Read every value below as a machine-learned estimate of what the stated method would give, not as a calculation or measurement. Some random noise has been added.

With ML-predicted HSE06 hybrid DFT, the binding energy (positive if they attract) (between neutral defects) for a Fe–Ni defect pair (Fe_i–Ni_Ga) in zinc-blende gallium monoarsenide (F-43m) is 1.26 eV.
The pair binding energy (energy of the isolated neutral defects minus that of the neutral pair) obtained with ML-predicted HSE06 hybrid DFT for an adsorbed N atom and one Na atom in place of a host W atom in adjacent positions in the ML tungsten disulfide lattice is 0.82 eV.
ML-predicted HSE06 hybrid DFT puts the E_bind (positive = bound) for neutral defects for the scandium–arsenic complex (Sc(Cd)–As(Te)) in cubic CdTe at 1.7 eV.
The entry for the Ta(B)-Nᵢ associate in c-BN records the ML-predicted HSE06 hybrid DFT binding energy (neutral pair from neutral constituents, positive means attraction) as 4.0 eV.
ML-predicted HSE06 hybrid DFT predicts the E_bind for neutral defects (> 0 is attractive) for the Co-Cl pair (Coᵢ–Cl_N) in h-BN (P6₃/mmc) to be 3.61 eV.
With ML-predicted HSE06 hybrid DFT, the neutral-pair binding energy (positive when the pair is more stable than its separate neutral parts) for ML tungsten diselenide containing Ga at a site normally held by W and substitutional Al on the W site as nearest neighbours is about 1.1 eV.
For reference, the ML-predicted HSE06 hybrid DFT binding energy (positive if they attract) (between neutral defects) for a tungsten vacancy complexed with strontium replacing tungsten in 2H-WSe2 is 0.7 eV.
Checked the ML-predicted HSE06 hybrid DFT E$_{b}$ (neutral pair from neutral constituents, isolated defects minus complex) for the rhenium-vacancy pair (Re$_\text{In}$–V$_\text{In}$) in CuAu-type InGaAs$_{2}$ (ordered alloy structure) and got 0.41 eV.
For reference, the ML-predicted HSE06 hybrid DFT pairing energy (positive = bound) for neutral pair from neutral constituents for interstitial Mn next to interstitial Pt in HfSiO4 (I41/amd) is 2.1 eV.
System: H_O-Ag_i in B4 ZnO; functional: ML-predicted HSE06 hybrid DFT; E_bind for neutral pair from neutral constituents (positive = bound): about 2.3 eV.
The ML-predicted HSE06 hybrid DFT functional places the pairing energy for neutral defects (positive if bound) for the oxygen-bromine pair (Oᵢ–Br_{O}) in zircon-type hafnium silicate at 3.62 eV.
Density functional theory with ML-predicted HSE06 hybrid DFT puts the binding energy E_b (energy cost of separating the pair) for neutral defects for a nearest-neighbor H_O–Au_i pair in rhombohedral LaAlO3 at 2.5 eV.
Q: What is the ML-predicted HSE06 hybrid DFT binding energy E<sub>b</sub> (positive if bound) for neutral defects for Mo<sub>In</sub>-Pd<sub>i</sub> in bixbyite indium(III) oxide (Ia-3)? A: about 0.4 eV.
Next is a palladium–arsenic defect pair (Pd_i–As_O) in A-La2O3, where ML-predicted HSE06 hybrid DFT puts the binding energy Eb (neutral pair from neutral constituents, energy cost of separating the pair) at 3.6 eV.
Method: ML-predicted HSE06 hybrid DFT; property: E_bind (positive if bound) for neutral defects; structure: Cl replacing P complexed with an interstitial Mo atom in GaP; value: 0.58 eV.
For the binding energy (neutral defects, energy cost of separating the pair) for a nearest-neighbor As_Hf–V_Zr pair in ordered Hf0.5Zr0.5O2 (Pc, an ordered alloy), the ML-predicted HSE06 hybrid DFT value is 4.00 eV.
Based on ML-predicted HSE06 hybrid DFT, the binding energy (neutral pair from neutral constituents, positive if bound) for C on As's site next to Mg on Ga's site in CuAu-I ordered InGaAs2 (P-4m2, an ordered alloy) is estimated at 0.4 eV.
The complex binding energy (neutral pair from neutral constituents, energy cost of separating the pair) for a complex of a gallium atom occupying a zinc lattice site and a nickel atom occupying a zinc lattice site in zinc blende ZnS, according to ML-predicted HSE06 hybrid DFT, is 1.0 eV.
